Rough figures, taken from calculations and perturbed at random

1. h-boron nitride (space group P6_3/mmc), vacancy-C pair (Va_{N}–C_{N}): approximate HSE (remark: C_N–v_N(0) has rearranged away from the named sites) pairing energy (C_{N}¹⁻ + Va_{N}¹⁺ -> (C_{N}-Va_{N})⁰, positive = bound) 1.94 eV